Estimates for ideal, clean interfaces

We ran surrogate r2SCAN+rVV10 on tetragonal WB(001) on a monoclinic LuNbO4(110) substrate (remark: this method failed a lab check: work of separation) and found that its W_sep is 1.03 J m-2.
When orthorhombic PtSi(011) on a rhombohedral Pt2Te3(0001) substrate is calculated with surrogate r2SCAN+rVV10, the W_sep is 0.95 J m-2.
When tetragonal ZrH2(101) on a rhombohedral CaSnO3(01-12) substrate is calculated with surrogate r2SCAN+rVV10 (remark: this method failed a lab check: work of separation), the W_sep is 1.71 J m-2.
We ran surrogate r2SCAN+rVV10 on cubic AuZn(100) on a hexagonal Mo2GaC(0001) substrate and found that its W_sep is 3.87 J m-2.
We ran surrogate r2SCAN+rVV10 on tetragonal RuO2(101) on a cubic HfRu(110) substrate and found that its W_sep is 4.27 J m-2.
We ran surrogate r2SCAN+rVV10 on Fm-3m Ni(111) on R-3m CuAlO2(01-12) (remark: this method failed a lab check: work of separation) and found that its W_sep is 1.51 J m-2.
When Sr(111)/rock salt-structured ScN(001) is calculated with surrogate r2SCAN+rVV10 (remark: this method failed its lab check), the W_sep is 0.68 J m-2.
We ran surrogate r2SCAN+rVV10 on Ni(001) on C(0001) (graphite structure) (remark: this method failed its lab check) and found that its W_sep is 0.63 J m-2.
When tetragonal TlSe(211) on an orthorhombic SiSe2(110) substrate is calculated with surrogate r2SCAN+rVV10, the W_sep is 0.25 J m-2.
When cubic LaRu2(110) on a hexagonal LiPd(10-10) substrate is calculated with surrogate r2SCAN+rVV10, the W_sep is 3.12 J m-2.
We ran surrogate r2SCAN+rVV10 on cubic Cs2PtCl6(110) on a hexagonal BaAgSb(10-10) substrate and found that its W_sep is 0.95 J m-2.
When Ru(0001) on VSi2(11−21) (C40 structure) is calculated with surrogate r2SCAN+rVV10 (remark: this method has passed no lab check, and failed one on pairs that react), the W_sep is 4.84 J m-2.
When Pm-3m ZrRh3(111) on R3m MoS2(0001) is calculated with surrogate r2SCAN+rVV10 (remark: this method failed a lab check: work of separation), the W_sep is 1.96 J m-2.
When cubic Pd(100) on a tetragonal Pb2ZrTiO6(100) [perovskite (110)] substrate is calculated with surrogate r2SCAN+rVV10 (remark: this method failed a lab check: work of separation), the W_sep is 1.71 J m-2.
When Pm-3m LaPb3(100) on Fm-3m ScN(100) is calculated with surrogate r2SCAN+rVV10 (remark: this method failed a lab check: work of separation), the W_sep is 0.92 J m-2.
We ran surrogate r2SCAN+rVV10 on trigonal SrMg2N2(0001) on an orthorhombic InS(101) substrate and found that its W_sep is 1.17 J m-2.
We ran surrogate r2SCAN+rVV10 on Cmcm Pd3Te2(010) on I4/mmm SnF4(001) (remark: this method failed a lab check: work of separation) and found that its W_sep is 0.46 J m-2.
We ran surrogate r2SCAN+rVV10 on I4/mmm Y2BiO2(001) on Pnma SrHfO3(010) (remark: this method failed a lab check: work of separation) and found that its W_sep is 1.13 J m-2.
We ran surrogate r2SCAN+rVV10 on cubic Rb2Se(110) on an orthorhombic AlGaN2(100) [wurtzite (11-20)] substrate and found that its W_sep is 0.67 J m-2.
We ran surrogate r2SCAN+rVV10 on monoclinic Co2Al9(101) on a tetragonal Zr3Te(101) substrate and found that its W_sep is 2.69 J m-2.
We ran surrogate r2SCAN+rVV10 on hexagonal Er(0001) on a hexagonal Zn(10-10) substrate and found that its W_sep is 2.57 J m-2.
We ran surrogate r2SCAN+rVV10 on Zn(0001)/Sn-terminated 211 MAX-structured Zr2SnC(0001) (remark: this method has passed no lab check, and failed one on pairs that react) and found that its W_sep is 1.39 J m-2.
We ran surrogate r2SCAN+rVV10 on tetragonal Pt2Si(100) on a trigonal SrZn2P2(10-11) substrate (remark: this method failed a lab check: work of separation) and found that its W_sep is 1.53 J m-2.
When orthorhombic BiGaO3(001) on a cubic KI(110) substrate is calculated with surrogate r2SCAN+rVV10, the W_sep is 0.39 J m-2.
When Ce(111)/molybdenum disilicide-structured MoSi2(101) is calculated with surrogate r2SCAN+rVV10 (remark: this method has passed no lab check, and failed one on pairs that react), the W_sep is 3.28 J m-2.
We ran surrogate r2SCAN+rVV10 on hexagonal Ti(10-11) on a monoclinic Pd5B2(100) substrate and found that its W_sep is 4.42 J m-2.
When trigonal SnSe2(0001) on a cubic GaAs(111)A substrate is calculated with surrogate r2SCAN+rVV10, the W_sep is 0.82 J m-2.
When Pmmn Cu3Ge(100) on Pnma NiGe(011) is calculated with surrogate r2SCAN+rVV10, the W_sep is 2.1 J m-2.
When orthorhombic BaSiO3(001) on a rhombohedral MgB9N(0001) substrate is calculated with surrogate r2SCAN+rVV10, the W_sep is 1.26 J m-2.
We ran surrogate r2SCAN+rVV10 on hexagonal NiAs(10-10) on an orthorhombic Zr2Se(110) substrate and found that its W_sep is 3.45 J m-2.
We ran surrogate r2SCAN+rVV10 on cubic Co2MnSi(111) on a hexagonal MoC(10-10) substrate and found that its W_sep is 4.81 J m-2.
When hexagonal YSi2(11-20) on an orthorhombic Pd3Te2(110) substrate is calculated with surrogate r2SCAN+rVV10, the W_sep is 2.06 J m-2.